PbCaSn2O6 in Pmn21 by ML-DFT-r2SCAN -> largest shear thickness coupling k2 0.9 %
Ca₂FeAl₃O₈ in P2₁ by ML-r2SCAN+U and HSE06 -> largest shear thickness coupling k2 3.6 %
MgHg₂Cd₂Te₅ in C2 by ML-DFT-r2SCAN -> largest shear thickness coupling k2 0.5 %
Na₃PO₄ in P-42₁c by ML-DFT-r2SCAN -> largest shear thickness coupling k2 1.7 %
huntite-type HoFe₃(BO₃)₄ in R32 by ML-r2SCAN+U and HSE06 -> largest shear thickness coupling k2 11.7 %
Zn4Se3S in R3m by ML-DFT-r2SCAN -> largest shear thickness coupling k2 0.0 %
Nd₃MnInS₇ in P6₃ by ML-r2SCAN and HSE06 -> largest shear thickness coupling k2 10.1 %
Li₂SnGeS₄ in Pc by ML-r2SCAN and HSE06 -> largest shear thickness coupling k2 3.5 %